Surrogate-model predictions for possibly hypothetical materials (not calculations):

According to ML-r2SCAN, a film of Al$_3$Cd on a-HfO$_2$, with 2 O/nm² at the interface (remark: a learned potential made the glass) has a unrelaxed work of separation of 2.58 J/m².
At the ML-r2SCAN level, a film of BeTa on a-ZrO$_2$ (remark: a learned potential made the glass) shows a unrelaxed work of separation of 3.55 J/m².
At the ML-r2SCAN level, a film of crystalline Ti$_3$Nb on a-HfO$_2$, with 4.5 O/nm² at the interface (remark: a learned potential made the glass) shows a unrelaxed work of separation of 3.82 J/m².
At the ML-r2SCAN level, a film of NbSn on a-SiO$_2$ (remark: a learned potential made the glass) shows a unrelaxed work of separation of 0.12 J/m².